Task: estimate the ML-DFT (r2SCAN) result for WTe9O30 [#148].
Answer: F_vib including zero-point energy at 1000 K -168 meV/atom

Q: What does ML-r2SCAN+U give for Fe12Cu3AuO23 [#2]?
A: The F_vib including zero-point energy at 1000 K is -210 meV/atom.

Task: estimate the ML-r2SCAN+U result for BaMoSi4O12 [C2/c].
Answer: F_vib including zero-point energy at 1000 K -159 meV/atom

Task: estimate the ML-r2SCAN+U result for Cs4Ca3F10 [#2].
Answer: F_vib including zero-point energy at 1000 K -402 meV/atom

Q: What does ML-r2SCAN+rVV10 give for Zn3TeSe2Cl6 [#14]?
A: The F_vib including zero-point energy at 1000 K is -442 meV/atom.

Task: estimate the ML-DFT (r2SCAN) result for ScHf2C3 [#164].
Answer: F_vib including zero-point energy at 1000 K -210 meV/atom

Task: estimate the ML-r2SCAN+rVV10 result for C2HRb5N4 [P4/ncc].
Answer: F_vib including zero-point energy at 1000 K -322 meV/atom

Task: estimate the ML-r2SCAN+U result for ScFeO3 [#62].
Answer: F_vib including zero-point energy at 1000 K -199 meV/atom

Task: estimate the ML-DFT (r2SCAN) result for LiZnPS4 [#82].
Answer: F_vib including zero-point energy at 1000 K -301 meV/atom

Task: estimate the ML-DFT (r2SCAN) result for TmCrO2 [R-3m].
Answer: F_vib including zero-point energy at 1000 K -269 meV/atom

Q: What does ML-r2SCAN+rVV10 give for Zn5Cd6Hg9Te20 [#2]?
A: The F_vib including zero-point energy at 1000 K is -568 meV/atom.

Q: What does ML-DFT (r2SCAN) give for La15Ta4Ga8Ag3 [#83]?
A: The F_vib including zero-point energy at 1000 K is -529 meV/atom.

Q: What does ML-DFT (r2SCAN) give for MgAlAsS [#160]?
A: The F_vib including zero-point energy at 1000 K is -305 meV/atom.

Q: What does ML-DFT (r2SCAN) give for Ba3RuFe7 [#38]?
A: The F_vib including zero-point energy at 1000 K is -457 meV/atom.

Task: estimate the ML-DFT (r2SCAN) result for CaIn(BO3)2 [#59].
Answer: F_vib including zero-point energy at 1000 K -175 meV/atom

Q: What does ML-DFT (r2SCAN) give for spinel CdSc2S4?
A: The F_vib including zero-point energy at 1000 K is -338 meV/atom.